# Approximate values from a learned model for real and hypothetical materials

monoclinic ZnAu₆Hf (space group C2/m, no. 12) was studied in ML-r2SCAN meta-GGA, where its plasma frequency equals 4.58 eV.
Within ML-r2SCAN meta-GGA, rhombohedral Ni₂Co₁₅La₂ (space group R3̄m, no. 166) is found to have a plasma frequency of 3.19 eV.
hexagonal Pt₄Pd₈Ag₃Ti (space group P6̄, no. 174) was studied in ML-r2SCAN meta-GGA, where its plasma frequency equals 3.66 eV.
orthorhombic Pd₁₂Cu₁₀ScZr (space group Amm2, no. 38) was studied in ML-r2SCAN meta-GGA, where its plasma frequency equals 3.87 eV.
Within ML-r2SCAN meta-GGA, monoclinic GaNi₂Ca₂ (space group C2/c, no. 15) is found to have a plasma frequency of 2.75 eV.
orthorhombic AlCoY (space group Pnma, no. 62) was studied in ML-r2SCAN meta-GGA, where its plasma frequency equals 2.15 eV.
Within ML-r2SCAN meta-GGA, hexagonal Zr₂HfN (space group P6₃/mmc, no. 194) is found to have a plasma frequency of 3.40 eV.
Within ML-r2SCAN, from the Fermi surface, tetragonal SnAu₂Ba₅ (space group P4/mmm, no. 123) is found to have a mean plasma frequency of 2.17 eV.
Within ML-r2SCAN meta-GGA, Ca2AuSn (space group P2/m) is found to have a plasma frequency of 4.42 eV.
hexagonal RhRuMo₂Ni₂Ti₂ (space group P6̄m2, no. 187) was studied in ML-r2SCAN meta-GGA, where its plasma frequency equals 3.48 eV.
tetragonal PdCo₄Sc₅ (space group P4/mmm, no. 123) was studied in ML-r2SCAN meta-GGA, where its plasma frequency equals 3.78 eV.
CuTi16S32 (space group R3m) was studied in ML-r2SCAN meta-GGA, where its plasma frequency equals 1.24 eV.